Sc<sub>4</sub>Rh<sub>2</sub>PdGa [No. 29] by ML-DFT-HSE06 => predicted VBM–CBM gap 0.00 eV
Os<sub>2</sub>PoTe<sub>3</sub> [No. 148], osmium–tellurium anti-site defect pair, charge: 0 by ML-DFT-r2SCAN => total energy change on exchanging the positions of two nearby atoms 4.40 eV
MoSi<sub>63</sub> [No. 215], Va<sub>Si</sub> center, in the growth limit that most favours this defect by ML-r2SCAN with HSE06 band edges (remark: further charges may be stable) => formation energy with the Fermi level at midgap 3.16 eV
Y<sub>2</sub>Ga<sub>5</sub>Ge [No. 47] by ML-DFT-r2SCAN => E<sub>form</sub> -0.51 eV atom⁻¹